magnesium silicon diphosphide (space group P4₁2₁2) was studied in ML-DFT-r2SCAN, where its average linear thermal expansion coefficient at 300 K equals 4 ppm/°C.